According to ML-r²SCAN+rVV10, monolayer α-In2Se3 (tetrahedral In down) on IrTe2 has a unrelaxed work of separation of 0.28 J/m².
At the ML-r2SCAN level, La3YGe2 (space group Immm) shows a shear modulus of 28.7 GPa.
At the ML-r²SCAN with HSE06's shift level, amorphous Sn17As22Te61 (remark: a learned potential made the glass; this method failed a lab check) shows a predicted Tauc gap of 0.40 eV.
At the ML-r2SCAN level, a neutral B vacancy (VB) in MoGaB (space group Cmcm) (B-rich) shows a formation energy of 0.58 eV.
According to ML-r²SCAN+rVV10 with HSE06 band edges, a film of Ti4O5(100) on CaO(100) (remark: this method failed a lab check) has an electron barrier of 1.07 eV.
According to ML-r²SCAN+rVV10, Rh(111)/InGa3N4(010) [wurtzite (11-20)] (remark: this method failed a lab check) has a work of separation of 2.56 J/m².
According to ML-r²SCAN+D3, amorphous As31Si7Te52S10 (remark: a learned potential made the glass) has a predicted gap without tail states of 1.16 eV.
According to ML-DD-RSH-CAM, O vacancy in Rb2SrV4O12 (space group P4/nbm) (remark: further charges may be stable) has a transition level above valence band (0/-1) of 6.00 eV.